Neither calculated nor measured, every value below is a machine-learned model's estimate of what the named method would find. Some random noise has been added.

In the case of the first-neighbour pair formed by the Co_Ge substitutional defect and F at a site normally held by Ge in SiGe, ordered as zinc blende (the real alloy is random), the pair binding strength (energy by which the neutral pair lies below its separate neutral constituents) from estimated HSE06 is 1.1 eV.
Our estimated HSE06 estimate of the association energy (energy released on pairing, with all species neutral) for a defect pair in germanium with Hf at a site normally held by Ge next to substitutional Co on the Ge site is 1.3 eV.
The table lists the estimated HSE06 pairwise binding energy for C at a site normally held by Si with S substituting for Si as its nearest neighbour in SiGe, ordered as zinc blende (the real alloy is random) (remark: all defects neutral) as 0.3 eV.
The total binding energy obtained with estimated HSE06 for the dopant-decorated vacancy Be3SnV in germanium (remark: all defects neutral) is 2.6 eV.
Next is the first-neighbour pair formed by Sr on the Ge sublattice and an extra Cr atom between lattice sites in SiGe, ordered as zinc blende (the real alloy is random), where estimated HSE06 puts the binding energy (cost of moving the two defects far apart, all species neutral) at about 2.27 eV.
If you need the neutral binding energy (referenced to the two isolated neutral defects, positive if pairing is favoured) for Sc at an interstitial site and interstitial Cu in adjacent positions in the SiGe (F-43m) lattice, estimated HSE06 gives 1.04 eV.
With exchange and correlation described by estimated HSE06, the binding energy of the added interstitial for the Li_i defect added to a dopant-vacancy complex of composition In3V in silicon (remark: all defects neutral) is 0.7 eV.
Density functional theory with estimated HSE06 puts the stepwise interstitial binding energy for an interstitial Mo atom added to a complex of one vacancy and three S on adjoining lattice sites in germanium (remark: all defects neutral) at about 2.1 eV.
Next is interstitial Cu and H substituting for Ge side by side in SiGe, ordered as zinc blende (the real alloy is random), where estimated HSE06 puts the binding energy (cost of moving the two defects far apart, all species neutral) at about 2.7 eV.
Within estimated HSE06, the association energy (energy released on pairing, with all species neutral) for an interstitial vanadium atom directly beside Mg occupying one Ge site in SiGe, ordered as zinc blende (the real alloy is random) comes to about 2.2 eV.
With exchange and correlation described by estimated HSE06, the trapping energy (energy released when the neutral cluster binds one more neutral interstitial) for an interstitial Zr atom added to the dopant-decorated vacancy Be2V in Ge (Fd-3m) is 3.06 eV.
The value we adopt for the estimated HSE06 pair binding energy of substitutional Ag on the Ge site and a single Ta atom replacing Ge on neighbouring sites in germanium (remark: all defects neutral) is about 0.65 eV.
Our estimated HSE06 estimate of the pair dissociation energy (energy needed to split the neutral pair into isolated neutral defects) for the S interstitial paired with Pt on the Si sublattice at nearest-neighbour distance in silicon is about 1.17 eV.
